Estimates from a network trained on simulations for real and hypothetical materials.

Calculations on Tm$_2$InSi$_2$ (space group P4/mbm) with ML-r2SCAN yield a plasma frequency ω$_p$ of 3.78 eV. With ML-r2SCAN, we obtain for Mg$_6$PdSn (space group P$\bar{3}$m1) an estimated bandgap energy of 0.00 eV. With ML-r2SCAN, we obtain for W$_4$CuSi$_7$ (space group P4mm) a shear modulus of 172 GPa. Calculations on amorphous Se74Ge26 oxynitride with 37% N with ML-r2SCAN+rVV10 (remark: a learned potential made the glass) yield a formation energy per atom of -0.81 eV/atom. With ML-r2SCAN, we obtain for the CuGa$_2$/diamond(111) interface an interface energy per unit area of 3.14 J/m^2. With ML-r2SCAN+rVV10, we obtain for MoSi$_2$(110)/GaSe monolayer a W$_{ad}$ (unrelaxed) of 0.56 J/m^2. With ML-r2SCAN+rVV10, we obtain for Nb3I7Br (space group Cm) an estimated bandgap energy of 0.39 eV. With ML-r2SCAN, we obtain for MgIn$_9$Bi$_2$ (space group P4/mmm) a ΔE$_f$ of 0.02 eV/atom. With ML-r2SCAN, we obtain for BeTa on amorphous Al2O3 with 4.5 O/nm² between them (remark: a learned potential made the glass) a W$_{sep}$ (unrelaxed) of 2.45 J/m^2. Calculations on C$_6$H$_{12}$N$_2$S$_4$ (space group C2/m) with ML-HSE06 yield an estimated bandgap energy of 3.54 eV. With ML-r2SCAN, we obtain for the point defect Vac$_{Ag}^{×}$ in CaAgIn (space group Pc) (silver chemical potential at its upper limit) a formation enthalpy of 0.83 eV. With ML-r2SCAN+rVV10, we obtain for amorphous Si49B38Ba13 oxide (remark: a learned potential made the glass) a tensile modulus of 44.4 GPa. Calculations on Ta$_2$C(01$\bar{1}$1) [P$\bar{3}$m1] on top of Ca$_2$AsI(10$\bar{1}$4) [R$\bar{3}$m] with ML-r2SCAN+rVV10 with HSE06 band edges (remark: this method failed a lab check) yield an E$_c$ − E$_F$ at the interface of 0.52 eV. Calculations on orthorhombic CaGe$_2$O$_5$ with ML-r2SCAN+U and HSE06 yield a static dielectric constant κ of 10.4. With an ML model of a learned potential, we obtain for a-Sb$_{17}$Te$_{31}$Se$_{52}$ (at.%) a mass density (ρ) of 5.21 g/cm^3. Calculations on the TaRh/SiO$_2$ interface with ML-r2SCAN (remark: a learned potential made the glass) yield a W$_{sep}$ (unrelaxed) of 1.45 J/m^2. Calculations on K$_2$SiC$_{23}$N(TaF$_6$)F$_6$ (space group P1) with ML-r2SCAN+rVV10 yield a K$_0$ of 84 GPa. Calculations on the (111) BK2MoO8P surface (space group Ibca) (from the bulk band edges) with ML-HSE06 yield an ionization potential of 7.54 eV. Calculations on a-Fe$_{39}$Ta$_9$B$_{52}$ (at.%) with ML-r2SCAN (remark: a learned potential made the glass; the modulus is about 15% above a fully relaxed glass's) yield a tensile modulus of 241 GPa. With ML-r2SCAN, we obtain for a neutral Ga vacancy in La3GaN4 (space group Cm) (Ga-rich) a formation enthalpy of 3.66 eV. Calculations on a (10$\bar{1}$1)-oriented ZrNb$_8$ surface (space group P$\bar{3}$1m) with ML-r2SCAN+rVV10 yield a vacuum work function of 3.80 eV. Calculations on interstitial O in Na3CrO4 (space group P21) with ML-HSE06 (remark: further charges may be stable) yield a (+/0) CTL above the VBM of 0.30 eV. With ML-r2SCAN, we obtain for a (02$\bar{2}$1)-oriented Mg$_2$Cu$_3$Si$_{24}$Mo$_{21}$Au$_{14}$ surface (space group R3) a vacuum work function of 4.65 eV. With ML-r2SCAN and HSE06, we obtain for CoI$_2$O$_9$ (space group P$\bar{3}$c1) a static dielectric constant κ of 9.3. With ML-r2SCAN, we obtain for a-Ge$_{14}$Se$_{78}$S$_8$ (at.%) (remark: a learned potential made the glass) a low-frequency dielectric constant of 7.6. With ML-r2SCAN, we obtain for Rb3Na2LiHf3F18 (space group C2/m) a static dielectric constant κ of 7.2. Calculations on Mg on In's site in CuInGeS4 (space group I-4) (in the growth that favours it most) with ML-r2SCAN with HSE06 band edges (remark: further charges may be stable) yield a midgap formation energy of 0.38 eV. Calculations on the point defect Ag$_{Mg}$ in Ag$_2$MgGeSe$_4$ (space group I$\bar{4}$) with ML-r2SCAN with HSE06 band edges (remark: further charges may be stable) yield a (0/-) CTL above the VBM of 0.45 eV. Calculations on a (001)-oriented BaMnCo$_3$Bi$_2$ surface (space group Cm) with ML-r2SCAN+D4 yield a vacuum work function of 1.95 eV. With ML-PBEsol, we obtain for Sc$_3$B$_2$ (space group P4/mbm) a shear modulus of 63 GPa. Calculations on the point defect O$_{F}$ in Li$_2$SbO$_3$F (space group C2/c) with ML-HSE06 (remark: further charges may be stable) yield a (0/-) CTL above the VBM of 2.04 eV. Calculations on a (110)-oriented NaAlBr$_4$ surface (space group P2/c) with ML-r2SCAN yield a surface energy γ of 0.08 J/m^2.